Learned estimates of DFT results for real and hypothetical materials

ML-DFT-r2SCAN gives tetragonal Al1 Bi1 Cs2 S4 (I-42m, No. 121) a bulk modulus (K) of 22 GPa.
ML-DFT-r2SCAN gives tetragonal Al16 Cu3 Ni1 Y1 Zr3 (P-4m2, No. 115) a bulk modulus (K) of 109 GPa.
ML-r²SCAN+rVV10 gives orthorhombic As1 Cu1 Sr1 Te3 (Fmm2, No. 42) a bulk modulus (K) of 34 GPa.
ML-DFT-r2SCAN gives cubic ordered Hf0.125Ti0.875Sb (Fm-3m, No. 225) a bulk modulus (K) of 98 GPa.